Machine-learning estimates, not calculations

[ML-predicted r2SCAN+rVV10] film of PrB6(111) on LaMg(110): W_sep = 1.93 J/m^2
[ML-predicted r2SCAN+rVV10] Ir(111)/V2C(111) (ζ-Fe2N type) interface (remark: this method has passed no lab check, and failed one on pairs that react): W_sep = 4.73 J/m^2
[ML-predicted r2SCAN+rVV10] film of CoAsS(010) on Ga2AsP(001) [zincblende (100)]: W_sep = 1.13 J/m^2
[ML-predicted r2SCAN+rVV10] R-3c RhF3(0001) on Pnnm FeP2(010): W_sep = 2.44 J/m^2
[ML-predicted r2SCAN+rVV10] film of Cd(0001) on Ta3Al2C(100): W_sep = 2.27 J/m^2
[ML-predicted r2SCAN+rVV10] film of HfIr3(100) on Ru(10-10): W_sep = 5.97 J/m^2
[ML-predicted r2SCAN+rVV10] film of Ta2Se(001) on Rb2CaH4(001) (remark: this method failed a lab check: work of separation): W_sep = 0.24 J/m^2
[ML-predicted r2SCAN+rVV10] film of Cu(111) on cubic C(110) (remark: this method failed a lab check: work of separation): W_sep = 3.27 J/m^2
[ML-predicted r2SCAN+rVV10] film of HfB2(0001) on TaB2(10-11): W_sep = 4.69 J/m^2
[ML-predicted r2SCAN+rVV10] film of hexagonal NbN(10-10) on Mo2C(101): W_sep = 3.47 J/m^2
[ML-predicted r2SCAN+rVV10] Pm-3m Pd3Sn(111) on P63/mcm Mn5Ge3(10-10): W_sep = 2.57 J/m^2
[ML-predicted r2SCAN+rVV10] Fd-3m LaRh2(111) on Im-3m Ta(111): W_sep = 3.82 J/m^2
[ML-predicted r2SCAN+rVV10] film of tetragonal MoO2(100) on Ru2Si(010): W_sep = 2.04 J/m^2
[ML-predicted r2SCAN+rVV10] film of Sr2NI(0001) on YCuS2(001): W_sep = 0.96 J/m^2
[ML-predicted r2SCAN+rVV10] film of HgPo(100) on FeAl3Si2(001): W_sep = 1.69 J/m^2
[ML-predicted r2SCAN+rVV10] film of HfSi(210) on HfS3(001) (remark: this method failed a lab check: work of separation): W_sep = 0.93 J/m^2
[ML-predicted r2SCAN+rVV10] film of Re(10-11) on Cu6Sn5(110): W_sep = 3.62 J/m^2
[ML-predicted r2SCAN+rVV10] I4/mmm La2BiO2(103) on I-42d CuBSe2(101) (remark: this method failed a lab check: work of separation): W_sep = 0.98 J/m^2
[ML-predicted r2SCAN+rVV10] film of YB12(110) on cubic CdSe(110) (remark: this method failed a lab check: work of separation): W_sep = 1.29 J/m^2
[ML-predicted r2SCAN+rVV10] Na(110)/Al2O3(01−12) (corundum structure) interface (remark: this method failed a lab check: a work of adhesion's change between two substrates): W_sep = 0.66 J/m^2
[ML-predicted r2SCAN+rVV10] film of Re(10-10) on Ta2Si(101): W_sep = 5.13 J/m^2
[ML-predicted r2SCAN+rVV10] film of DyH2(110) on ThS2(100) (remark: this method failed a lab check: work of separation): W_sep = 1.19 J/m^2
[ML-predicted r2SCAN+rVV10] film of NiGe(011) on Zr3Al3C5(0001): W_sep = 2.19 J/m^2
[ML-predicted r2SCAN+rVV10] Sb(0001)/Al-terminated AlB2(0001) (aluminium diboride type) interface (remark: this method has passed no lab check, and failed one on pairs that react): W_sep = 0.58 J/m^2
[ML-predicted r2SCAN+rVV10] film of CuAu3(100) on ScSb(100): W_sep = 2.13 J/m^2
[ML-predicted r2SCAN+rVV10] film of ThTe(110) on Cu2HgGeS4(110) (remark: this method failed a lab check: work of separation): W_sep = 1.94 J/m^2
[ML-predicted r2SCAN+rVV10] film of LiI(100) on BiOF(001): W_sep = 0.45 J/m^2
[ML-predicted r2SCAN+rVV10] Pm-3m ErMg(111) on I4/mmm OsAl2(101) (remark: this method failed a lab check: work of separation): W_sep = 3.22 J/m^2
[ML-predicted r2SCAN+rVV10] film of CaI2(0001) on Pd3P2S8(0001): W_sep = 0.11 J/m^2
[ML-predicted r2SCAN+rVV10] film of TiSe2(0001) on ThIr5(0001): W_sep = 1.92 J/m^2
[ML-predicted r2SCAN+rVV10] film of Ir(100) on FePt(100): W_sep = 5.78 J/m^2
[ML-predicted r2SCAN+rVV10] film of Cr(110) on KH(110) (remark: this method failed a lab check: work of separation): W_sep = 1.25 J/m^2